Surrogate-model predictions

Ti<sub>9</sub>Se<sub>2</sub>(010)/Fe<sub>2</sub>B(101) interface by estimated r2SCAN+rVV10 → work of separation 3.24 J/m²